Values estimated by a neural network for materials that may not exist.

Calculations on Pb(001)/Hf-terminated SrHfO3(101) (orthorhombic perovskite structure) with ML-r²SCAN+rVV10 (remark: this method failed a lab check) yield a work of separation (WoS) of 0.58 J/m².
With ML-r²SCAN+rVV10, we obtain for La(111)/ZrO2(110) (polar orthorhombic hafnia structure) (remark: this method failed a lab check) a work of separation (WoS) of 1.89 J/m².
With ML-r²SCAN+rVV10, we obtain for Ba(110)/TaN-terminated TaN(11−21) (ε-TaN structure) (remark: this method failed a lab check) a work of separation (WoS) of 1.68 J/m².
With ML-r²SCAN+rVV10, we obtain for Pt(111)/N-terminated TaN(0001) (tungsten carbide structure) (remark: this method failed a lab check) a work of separation (WoS) of 2.61 J/m².
With ML-r²SCAN+rVV10, we obtain for Cu3Au(111)/Al2O3(0001) (corundum structure) (remark: this method failed a lab check) a work of separation (WoS) of 1.14 J/m².
Calculations on Zn(0001)/Mo-terminated MoB2(0001) (rhombohedral MoB2 structure) with ML-r²SCAN+rVV10 (remark: this method failed a lab check) yield a work of separation (WoS) of 3.35 J/m².
Calculations on Na(110)/VSi-terminated V3Si(001) (A15 structure) with ML-r²SCAN+rVV10 (remark: this method failed a lab check) yield a work of separation (WoS) of 1.32 J/m².
Calculations on Pb(001)/TiO2(101) (rutile structure) with ML-r²SCAN+rVV10 (remark: this method failed a lab check) yield a work of separation (WoS) of 0.45 J/m².
Calculations on V(110)/TiO2-terminated SrTiO3(001) (cubic perovskite structure) with ML-r²SCAN+rVV10 (remark: this method failed a lab check) yield a work of separation (WoS) of 2.98 J/m².
With ML-r²SCAN+rVV10, we obtain for Y(0001)/RuO2(110) (rutile structure) (remark: this method failed a lab check) a work of separation (WoS) of 5.41 J/m².
Calculations on Ca(111)/CoSi(001) (FeSi structure) with ML-r²SCAN+rVV10 (remark: this method failed a lab check) yield a work of separation (WoS) of 2.45 J/m².
Calculations on Pt3Sn(111) on LiYF4(112) (scheelite structure) with ML-r²SCAN+rVV10 (remark: this method failed a lab check) yield a work of separation (WoS) of 0.46 J/m².